Surrogate-model predictions for real and hypothetical materials

intermetallic Nb5Re2Co2 in I4/mmm; ML-r2SCAN meta-GGA; Young's modulus E 226 GPa
nickel gallium oxide (Ni3Ga24O40) in P1; ML-r2SCAN meta-GGA; Young's modulus E 222 GPa
Mg2Mn4Sn2B6Ru3 in R32; ML-r2SCAN meta-GGA; Young's modulus E 190 GPa
LaZrMoAu in P4mm; ML-r2SCAN meta-GGA; Young's modulus E 84 GPa